Output of a DFT surrogate for possibly hypothetical materials (not first-principles results)

ML-r²SCAN run on La2AgZn6 (Fm-3m), (111) surface finished: surface energy σ = 1.03 J/m^2
ML-r²SCAN run on Sn (tin) (P63/mmc, no. 194), isolated O solute atom finished: dissolution energy from the elemental solute = -0.32 eV
ML-r2SCAN+rVV10 run on BaAuBi(100) surface (I41md, no. 109) finished: surface energy σ = 0.64 J/m^2
ML-r2SCAN+U run on Cu3CoO3 (R-3c), (01-12) surface finished: ionisation energy = 5.18 eV
ML-HSE run on Sr2Y3C2O8F5 (Pba2, no. 32) finished: electronic contribution to the dielectric constant = 2.70
ML-r²SCAN run on Sc-doped Al at 700 K finished: free energy of grain boundary segregation = -0.37 eV
ML-r2SCAN+rVV10 with HSE06 band edges run on monolayer MoSSe (S side down) on Sc(10-10) (remark: this method failed a lab check) finished: Ec − EF at the interface = 0.90 eV
ML-RPBE run on NbS4(100) surface (P4/mcc, no. 124) finished: Ead of N using RPBE = 1.96 eV
ML-r2SCAN+rVV10 with HSE06 band edges run on Fm-3m NaF(100) on Pnma BaSi2O5(100) finished: hole barrier from NaF into BaSi2O5 = -1.55 eV
ML-r2SCAN with HSE06 band edges run on Sr3Mg2H10 (C2, no. 5), missing hydrogen atom, in the growth that favours it most (remark: further charges may be stable) finished: ΔHf (EF = E_VBM + Eg/2) = -0.02 eV
ML-r²SCAN run on ErPtGe(101) surface (Pnma, no. 62) finished: vacuum work function = 3.30 eV
ML-HSE run on ordered Mg0.75Hg0.25Se (P-4m2, no. 115), cobalt at the magnesium position (remark: further charges may be stable) finished: (-1/0) thermodynamic transition level above the valence band edge = 2.35 eV
ML-r2SCAN+rVV10 run on NaDyS2 (R-3m), (11-26) surface, from the bulk band edges (remark: 4f levels left out) finished: ionisation energy = 5.48 eV
an ML model of the study of a defect (r2SCAN, against HSE06's band edges) run on AlNbO4 (aluminum niobate) (C2/m, no. 12), zinc at the aluminum position (remark: further charges may be stable) finished: defect formation energy at mid-gap under the most favorable growth conditions = 1.09 eV
ML-r²SCAN run on BaTeO4 (barium tellurate) (P21/c, no. 14), (100) surface plane finished: ionisation energy = 5.35 eV
ML-r²SCAN run on LaScGaN3(021) surface (Cc, no. 9) finished: ionisation energy = 3.60 eV
ML-r2SCAN with hybrid band edges run on InAs–amorphous HfO1.22N0.52 interface (remark: a learned potential made the glass; this method failed a lab check) finished: conduction-edge offset (Hf1O1.22N0.52 minus InAs) = 2.70 eV
ML-r²SCAN run on CaGa2O4 (calcium gallate) (Ama2, no. 40) finished: estimated bandgap = 3.59 eV
ML-HSE06, on the structure from r2SCANh run on CdRuTeO6 (P-31c, no. 163) finished: high-frequency dielectric constant (HSE06) = 4.96
ML-r²SCAN run on AgIn2AsSe2 (I-4m2), (001) surface finished: ionisation energy = 5.48 eV
ML-r2SCAN with HSE06's shift run on non-crystalline Y–As–Sb–Se (1 at.% Y, 15 at.% As, 3 at.% Sb and 81 at.% Se) (remark: a learned potential made the glass; this method failed a lab check) finished: estimated Tauc gap = 1.44 eV
an ML model of a learned potential run on GeAsTe glass (atomic ratio Ge:As:Te = 15:4:81) finished: mass density = 5.45 g cm⁻³
ML-GGA-PBEsol run on Hf2Al (I4/mcm), (112) surface finished: vacuum work function = 3.78 eV
ML-r2SCAN+rVV10 run on La(NO3)3 (P21/c, no. 14) finished: effective hole mass = 15.2 m₀